Within ML-r2SCAN with HSE06 band edges, a N substitutional on O in silver gold oxide AgAuO₂ (space group P2₁/c) (remark: further charges may be stable) is found to have a transition level above valence band (0/-1) of 1.36 eV.